Rough figures, taken from calculations and perturbed at random.

In this work, the change in n-type Schottky barrier height for the Al dopant occupying Si site 2 in layer 2 of an amorphous Ti0.50(Si,Ge)0.50 contact to Si0.5Ge0.5 (2 Ge and 2 Si nearest neighbors, sample 3) at the approximate r²SCAN (Ansatz, on VASP's structure) level is about 0.17 eV.
Property: work of separation (WoS); system: PtSn2 (111) [Fm-3m]/Hf (0001) [P6_3/mmc]; approximate r²SCAN+rVV10 value: 3.04 J/m².
For the complex formed by a nitrogen atom occupying an oxygen lattice site and a carbon atom occupying an oxygen lattice site (N_O–C_O) in alpha-aluminum oxide (R-3c), we find the approximate HSE06 hybrid DFT (0/-) CTL below the CBM to be 3.6 eV.
Question: For the complex formed by a magnesium atom occupying a hafnium lattice site and a lanthanum atom occupying a hafnium lattice site (Mg_Hf–La_Hf) in o-hafnia (Pca2_1) (remark: the host may rearrange around Mg_Hf(0)), what is the pair binding energy ((La_Hf–Mg_Hf)^- formed from La_Hf^- + Mg_Hf^0, positive means attraction) in approximate r2SCAN meta-GGA? Answer: 0.82 eV.
Estimated electron barrier from Si into Si0.5Ge0.5 for the interface between the Si0.5Ge0.5 film and the Si(001) substrate (remark: the alloy is an ordered stand-in) (approximate HSE06 hybrid DFT): 0.18 eV.
For a substitutional Fe impurity (Ga or In site) at the In0.5Ga0.5As/InP(001) interface (sheet concentration of 1.43×10¹⁴ atoms/cm²), the approximate HSE06 hybrid DFT relative energy (Ga site in bulk-like In0.5Ga0.5As vs. main interface site) is 0.07 eV.
Modelling As migration by the vacancy mechanism in Si (Fd-3m, diamond-cubic, on Si's site, paired with a vacancy of Si, charge 0, unpaired electrons: 1) with approximate HSE06 hybrid DFT, one finds that the three-dimensional migration energy is 1.22 eV.
